# Values estimated by a neural network for known or invented materials

Compound & Space group & Case & Theory & Remark & Result \\
\hline
Ca$_3$SF$_3$ & No. 148 & - & ML-HSE & - & predicted VBM–CBM gap 1.80 eV \\
V$_6$Sn$_2$GeO$_{21}$ (100) surface & No. 15 & - & ML-r²SCAN+rVV10 & - & ionization energy 8.41 eV \\
glassy Ge$_{44}$As$_{46}$Se$_{10}$ & - & - & ML-r²SCAN+rVV10 & a learned potential made the glass & Young's modulus E 47.6 GPa \\
hexagonal BaNiO₃(112̄0) contacted by hexagonal Tc(0001) & - & - & ML-r²SCAN+rVV10 with HSE06 band edges & this method failed a lab check & n-type Schottky barrier height 0.42 eV \\
CsRb7H8 & Pbcn & - & ML-r²SCAN & - & shear modulus 7.8 GPa \\
film of perovskite KMgH$_3$(110) on rhombohedral MgTiO$_3$(01$\bar{1}$2) & - & - & ML-r²SCAN+rVV10 with HSE06 band edges & - & VBO (film relative to the substrate) 1.70 eV \\
orthorhombic IrGe(001)/cubic GaSb(100) interface & - & - & ML-r²SCAN+rVV10 with HSE06 band edges & this method failed a lab check & n-type Schottky barrier height 0.59 eV \\
strontium & No. 229 & dilute As solute & ML-r²SCAN & - & E$_{sol}$ relative to the pure solute element -1.93 eV \\
C$_{10}$H$_{18}$O$_4$Pb (010) surface & No. 2 & - & ML-r²SCAN+rVV10 & - & ionization energy 5.37 eV \\
Y$_3$Pt$_2$Ga$_4$ & No. 12 & - & ML-r²SCAN & - & predicted VBM–CBM gap 0.00 eV \\
Au(001) on a NiGe(111) substrate & - & - & ML-r²SCAN+rVV10 & this method failed a lab check & interfacial cleavage energy 2.27 J/m2 \\
ML SnO contacted by Ir(111) & - & - & ML-r²SCAN+rVV10 & - & energy per unit area to separate the interface into unrelaxed slabs 2.23 J/m2 \\
Al$_{0.4375}$In$_{0.5625}$As/InP$_{0.5625}$As$_{0.4375}$, (001) orientation, at the in-plane lattice constant of GaAs$_{0.4375}$P$_{0.5625}$ & - & - & ML-HSE06 + SOC & this method failed a lab check & VBO (first layer relative to the second layer) -0.04 eV \\
glassy Se$_{15}$S$_{85}$ & - & - & an ML model of a learned potential & - & density 2.31 g/cc \\
Sr$_2$Al$_{12}$VIr & No. 139 & - & ML-r²SCAN & - & bulk modulus B$_0$ 78 GPa \\
W & Im-3m & dilute Si solute & ML-r²SCAN & - & E$_{sol}$ relative to the pure solute element 0.53 eV \\
glassy Si$_{0.59}$Mg$_{0.41}$O$_{1.237}$N$_{0.236}$ & - & - & ML-r²SCAN & a learned potential made the glass & ε$_s$ 7.30 \\
film of tetragonal BaZrN$_2$(001) on rhombohedral MoS$_2$(0001) & - & - & ML-r²SCAN+rVV10 with HSE06 band edges & - & VBO (film relative to the substrate) 0.68 eV \\
BaGaBi2 & C2/c & (010) surface & ML-RPBE & - & DFT (RPBE) adsorption energy for S* -0.76 eV \\
zinc tin nitride & No. 33 & Sb$_{\mathrm{Sn}}$ defect & an ML model of the study of a defect (r²SCAN, against HSE06's band edges) & further charges may be stable & E$_{form}$ (mid-gap Fermi level, growth conditions favoring the defect) -0.01 eV \\
Co$_2$MnSe$_4$ & No. 227 & temperature: 300 & ML-r²SCAN+rVV10 & - & r2SCAN-BTE orientationally averaged lattice thermal conductivity at room temperature in the isotopically pure limit 14.6 W m⁻¹ K⁻¹ \\
SrMn$_2$F$_6$ & No. 60 & - & ML-r²SCAN+U & - & electron effective mass 0.54 m₀ \\
Mg$_6$Cu$_9$Bi$_3$S$_4$I$_4$O$_{40}$ & No. 167 & - & ML-r²SCAN & - & electron effective mass 8.5 m₀ \\
GeSe$_3$O$_7$ & No. 29 & - & ML-HSE & - & electronic part of the relative permittivity (ε$_{el}$) 3.47 \\